Estimated by a model fitted to DFT

{"formula": "orthorhombic CaTi2O4 (001) on hexagonal TiB2 (0001)", "xc": "ML-predicted r2SCAN+rVV10", "work of separation [J/m2]": 3.1}
{"formula": "half-Heusler NbFeSb (110) on orthorhombic LaInO3 (100)", "xc": "ML-predicted r2SCAN+rVV10", "work of separation [J/m2]": 2.2}
{"formula": "cubic Pd13Te3 (100) on cubic LaTe (100)", "xc": "ML-predicted r2SCAN+rVV10", "work of separation [J/m2]": 2.3}
{"formula": "Im-3m K(110) on Fm-3m Rh(100)", "xc": "ML-predicted r2SCAN+rVV10", "work of separation [J/m2]": 1.3}
{"formula": "P42/n Hf3Ge(100) on Im-3m Li(100)", "xc": "ML-predicted r2SCAN+rVV10", "work of separation [J/m2]": 1.9}
{"formula": "tetragonal Zr3Te (110) on cubic SrPd2 (110)", "xc": "ML-predicted r2SCAN+rVV10", "work of separation [J/m2]": 3.6}
{"formula": "hexagonal Ru (10-10) on orthorhombic Ru2Si (010)", "xc": "ML-predicted r2SCAN+rVV10", "work of separation [J/m2]": 5.1}
{"formula": "orthorhombic La2TiO5 (100) on PuBr3-type DyCl3 (001)", "xc": "ML-predicted r2SCAN+rVV10", "work of separation [J/m2]": 0.8}
{"formula": "monoclinic NbAs2 (20-1) on scheelite-type ZrGeO4 (001)", "xc": "ML-predicted r2SCAN+rVV10", "remark": "this method failed a lab check: work of separation", "work of separation [J/m2]": 1}
{"formula": "chalcopyrite CuInTe2 (001) on tetragonal Ba3In2O6 (001)", "xc": "ML-predicted r2SCAN+rVV10", "work of separation [J/m2]": 0.7}
{"formula": "cubic HfRu (100) on CsCl-type YbIn (111)", "xc": "ML-predicted r2SCAN+rVV10", "work of separation [J/m2]": 3.8}
{"formula": "cubic Lu2Ti2O7 (100) on orthorhombic Sr2Ge (100)", "xc": "ML-predicted r2SCAN+rVV10", "work of separation [J/m2]": 1.1}
{"formula": "tetragonal Na2HgO2 (001) on rhombohedral RbLaO2 (10-14)", "xc": "ML-predicted r2SCAN+rVV10", "work of separation [J/m2]": 0.5}
{"formula": "orthorhombic Ir2Si (001) on trigonal HfTe2 (0001)", "xc": "ML-predicted r2SCAN+rVV10", "work of separation [J/m2]": 1}
{"formula": "orthorhombic Pd3Te2 (110) on tetragonal La2O2Te (101)", "xc": "ML-predicted r2SCAN+rVV10", "remark": "this method failed a lab check: work of separation", "work of separation [J/m2]": 1}
{"formula": "cubic CdSe (110) on monoclinic BiSe2 (100)", "xc": "ML-predicted r2SCAN+rVV10", "work of separation [J/m2]": 0.7}